Formula; Space group; Functional; Result
NaGaO2; R-3m; ML-r2SCAN; mean linear thermal expansion at 300 K 13.8 ppm/K
LiYCd2Te4 (lithium yttrium cadmium telluride); P3m1, no. 156; ML-r2SCAN; electronic permittivity by r2SCAN 6.85
H2Si2O3; R-3m; ML-r2SCAN; hole mass 2.77 m_e
SiRhAu; P-6m2; ML-r2SCAN; formation energy -0.39 eV/atom